ML estimates

Compound; Space group; System; Method; Remark; Result
Fe9Cu3NiMo6O31; P2/m; -; ML-r2SCAN+U; -; shear modulus 47.0 GPa
Fe7Co4Mg; P-1; -; ML-r²SCAN; -; shear modulus 84 GPa
c-BN(110)/ScAs interface; -; -; ML-r2SCAN with HSE06 band edges; this method failed a lab check; Schottky barrier height for electrons 2.82 eV
La2O3; P-3m1; -; ML-PBEsol+U; without LO-TO splitting; highest Γ-point phonon frequency 429 1/cm
InP/HgxMg1−xSe (x = 0.375) interface on a (001) InP substrate; -; -; ML-HSE06 + SOC; this method failed a lab check; E_c(Hg0.375Mg0.625Se) - E_c(InP) -0.16 eV
NaNiF3; Pm; -; ML-HSE06; -; estimated electronic band gap 6.13 eV
TiWSe2(AsSe4)2; R32; -; ML-r2SCAN+U; -; estimated electronic band gap 0.97 eV
amorphous Sb76La24 oxide; -; -; an ML model of a learned potential; -; specific mass 4.91 g/cm³
GaInP2(110) surface; I-42d; from the bulk band edges; ML-r²SCAN; -; IP 5.40 eV
CaTiTeO6; P312; Pb substituting for Ti (Pb_Ti), in the growth that favours it most; ML-r2SCAN with HSE06 band edges; further charges may be stable; formation energy for E_F in the middle of the band gap 1.21 eV
V2Bi3Cl3O9F; P63/m; -; ML-r2SCAN+U; -; shear modulus 23.1 GPa
CsMgAsO4; R-3; -; ML-r²SCAN; -; m_e* 0.47 m_0
C12H9MnO3S; P-1; -; ML-r2SCAN+rVV10; -; estimated electronic band gap 2.81 eV
SrPdPtGa5(103) surface; Imm2; -; ML-r²SCAN; -; surface formation energy 0.95 J m⁻²
Zr3Ta3Re4B4; Cmmm; -; ML-r²SCAN; -; shear modulus 160 GPa
NaTmS2(0001) surface; R-3m; from the bulk band edges; ML-r²SCAN; 4f levels left out; IP 3.23 eV
SrAgZn; C2/m; -; ML-r²SCAN; -; unscreened plasma frequency 4.30 eV
Fe3Rh4Ge; P4/mmm; -; ML-r²SCAN; -; room-temperature resistivity 14.3 μΩ-cm
Ti2GeC; P63/mmc; neutral missing C atom (V_C), C-rich; ML-r²SCAN; -; formation enthalpy 3.39 eV
Mg3PN; Pnma; -; ML-r²SCAN; -; effective mass of a hole (m*_h) 0.61 m_0
amorphous Ge44Ga42Zr14 oxide; -; -; ML-r2SCAN+rVV10; a learned potential made the glass; Young's modulus 89 GPa
bilayer Rh2Te5; -; -; ML-r2SCAN+rVV10; this method failed a lab check; work of separation W_sep 0.727 J m⁻²
Y2Mg2ScZn4As6; P3m1; -; ML-r²SCAN; -; formation energy from the elements -0.86 eV atom⁻¹
Sr7H12At2; P-6; -; ML-r²SCAN; -; m_e* 2.43 m_0